Every entry in this file is a machine-learned estimate of what the listed functional would return, not a calculated or measured result. Some random noise has been added.

Within ML-estimated HSE06 hybrid DFT, the pair binding energy for neutral pair from neutral constituents (energy released on pairing) for the F–Re complex (F_i–Re_In) in bixbyite In2O3 comes to about 2.4 eV.
For the Er2Pt/Si (001) interface with aluminum on the Si sublattice (remark: an idealized interface), the dopant segregation energy (positive if the dopant prefers the semiconductor interior to every interface site) at the ML-estimated r2SCAN meta-GGA level of theory is -0.9 eV.
With exchange and correlation described by ML-estimated HSE06 hybrid DFT, the binding energy for neutral defects (positive if bound) for a Hf_{Ge}-Nᵢ pair in tetragonal GeO₂ is 0.41 eV.
According to ML-estimated HSE06 hybrid DFT, the binding energy for neutral defects (energy cost of separating the pair) for the W$_{\mathrm{i}}$-Be$_{\mathrm{Ge}}$ associate in zinc-blende Si$_{0.5}$Ge$_{0.5}$ (an ordered alloy) equals about 1.6 eV.
In ML-estimated HSE06 hybrid DFT, the complex binding energy (isolated defects minus complex) for neutral defects associated with Sc on Si's site next to interstitial Zr in zinc-blende SiGe (F-43m, an ordered alloy) is 2.01 eV.
Here the binding energy (positive if they attract) (between neutral defects) for interstitial Mo next to interstitial Zr in 2H-WS2 (P63/mmc) is given by ML-estimated HSE06 hybrid DFT as 0.9 eV.
Turning to a defect pair of a Ni interstitial and an O interstitial in silicon-I, the ML-estimated HSE06 hybrid DFT binding energy (energy cost of separating the pair) for neutral pair from neutral constituents amounts to 0.62 eV.
Entry for the Co (0001)/Sn-terminated SrSnO3 (010) interface after the addition of 6.1e14 atoms/cm² of sulfur (remark: this method failed a lab check: a work of adhesion's change between two substrates): ML-estimated r2SCAN+rVV10 relaxed work of separation = 0.6 J m⁻².
The ML-estimated r2SCAN meta-GGA prediction for the relaxed interfacial work of separation of a film of Fe (110) on B-terminated TiB2 (0001) with chlorine at 0.44 monolayer coverage at the interface (remark: not checked against measurements) is 1.2 J m⁻².
According to ML-estimated r2SCAN meta-GGA, the work of adhesion (energy per area to part the interface into relaxed surfaces, leaving the impurity where the energy is lower) for Ga (010) on VN (110) with sulfur at 1/2 monolayer coverage between them (remark: not checked against measurements) equals 1.1 J m⁻².
The ML-estimated HSE06 hybrid DFT result for the association energy (neutral defects, isolated defects minus complex) of the Zr-Hf pair (Zr_i–Hf_Ga) in zinc-blende GaP (F-43m) is about 1.24 eV.
With exchange and correlation described by ML-estimated r2SCAN meta-GGA, the relaxed adhesion energy (work per area to split the interface, minimized over which surface keeps the impurity) for Ca (001) in contact with Hf-terminated HfB2 (0001) across an interface containing carbon at 4.3 atoms per nm² (remark: not checked against measurements) is about 2.4 J m⁻².
Evaluating the work of separation for a layer of Ni (111) on a substrate of Y2SiO5 (-111) with zirconium at 0.38 monolayer coverage sandwiched between them (remark: this method failed a lab check: a work of adhesion's change between two substrates) with ML-estimated r2SCAN+rVV10 gives 2.1 J m⁻².
In this work, the pairing energy (energy cost of separating the pair) for neutral pair from neutral constituents for the Sc-S pair (Scᵢ–Sᵢ) in rock-salt magnesia at the ML-estimated HSE06 hybrid DFT level is about 9.2 eV.
Property: interfacial dopant segregation energy; system: the chromium interstitial where YGa6 meets Si (001) (remark: an idealized interface); ML-estimated r2SCAN meta-GGA value: -1.0 eV.
The ML-estimated r2SCAN meta-GGA data give the work of adhesion (energy per area to part the interface into relaxed surfaces, leaving the impurity where the energy is lower) for an interface holding hydrogen at an areal density of 9.3 nm^-2 between Bi (0001) and baddeleyite-structured ZrO2 (001) (remark: not checked against measurements) as about 0.0 J m⁻².
The ML-estimated r2SCAN meta-GGA data give the relaxed adhesion energy (work per area to split the interface, minimized over which surface keeps the impurity) for Ir (111) bonded to YF3 (111) with 5.0e14 zirconium atoms per square centimetre in between (remark: not checked against measurements) as 0.94 J m⁻².
